Surrogate-model predictions

pseudobrookite-type Ta₃N₅ (011) with a Mg (0001) overlayer by ML-estimated r2SCAN+rVV10 (remark: this method failed its lab check) → ideal work of separation 1.33 J/m2
body-centered cubic Li (111) on top of rhombohedral Y₆WO₁₂ (101̄1) by ML-estimated r2SCAN+rVV10 (remark: this method failed a lab check: work of separation) → ideal work of separation 1.99 J/m2
body-centered cubic Mo (111) on top of hexagonal Sc₅Ge₃ (101̄0) by ML-estimated r2SCAN+rVV10 → ideal work of separation 3.58 J/m2
body-centered cubic Nb (110) on top of tetragonal Ta₄N₅ (001) by ML-estimated r2SCAN+rVV10 → ideal work of separation 3.43 J/m2